Estimates for ideal, clean interfaces

YGe(111) deposited on LaBi(100) by estimated r2SCAN+rVV10 → work of separation 1.3 J/m²
MnPt(001) deposited on Mn₂Au(001) by estimated r2SCAN+rVV10 → work of separation 3.2 J/m²
LaRhO₃(100) deposited on LaFeO₃(100) by estimated r2SCAN+rVV10 → work of separation 3.3 J/m²
Hf₅Si₃(10-11) deposited on YScO₃(001) by estimated r2SCAN+rVV10 (remark: this method failed a lab check: work of separation) → work of separation 1.7 J/m²
Ta(110) deposited on thortveitite-type Y₂Si₂O₇(110) by estimated r2SCAN+rVV10 (remark: this method failed a lab check: a work of adhesion's change between two substrates) → work of separation 1.6 J/m²
Cu3Au(111) on MgF2(101) (rutile structure) by estimated r2SCAN+rVV10 (remark: this method failed a lab check: a work of adhesion's change between two substrates) → work of separation 0.6 J/m²
Imm2 Cu2SnTe3(101) on P63/mmc Zr2InN(0001) by estimated r2SCAN+rVV10 → work of separation 2.7 J/m²
HfO₂(010) [Pbca] deposited on Zn₂PN₃(100) by estimated r2SCAN+rVV10 → work of separation 3 J/m²
Cs(100) deposited on TbZn(111) by estimated r2SCAN+rVV10 → work of separation 0.8 J/m²
CoGe₂(201) deposited on ZnO(11-20) by estimated r2SCAN+rVV10 (remark: this method failed a lab check: work of separation) → work of separation 1.2 J/m²
P-6m2 ZrTe(10-10) on P4/nmm LaOF(001) by estimated r2SCAN+rVV10 (remark: this method failed a lab check: work of separation) → work of separation 0.5 J/m²
YGe₃(010) deposited on monoclinic MoO₂(010) by estimated r2SCAN+rVV10 → work of separation 2.4 J/m²